Estimates from a network trained on simulations for materials that may not exist

According to ML-r2SCAN meta-GGA, orthorhombic ZnW$_5$ (Imm2) (remark: without LO-TO splitting) has a highest phonon wavenumber at q = 0 (without LO–TO splitting) of 257 1/cm.
At the ML-r²SCAN+U level, trigonal RhNiAsO$_6$ (P$\bar{3}$1c) (remark: without LO-TO splitting) shows a highest phonon wavenumber at q = 0 (without LO–TO splitting) of 694 1/cm.